Learned estimates of DFT results for known or invented materials (not calculations).

B2CrNb2(100) surface [P4/mbm, tetragonal]; ML-DFT-r2SCAN; E_vac − EF: 4.04 eV
a-Si0.58Sr0.26Ga0.16O1.66; ML-DFT-r2SCAN (remark: a learned potential made the glass); predicted band gap including tail states: 4.17 eV
BaFe2O4 [P6322]; ML-r2SCAN+U (remark: without LO-TO splitting); highest-frequency Γ mode without LO–TO splitting: 795 1/cm
I6Li2Pu [P-31m, trigonal]; ML-r2SCAN+rVV10; directionally averaged lattice thermal conductivity κl at room temperature for a monoisotopic composition (Peierls–Boltzmann equation, r2SCAN): 0.76 W m-1 K-1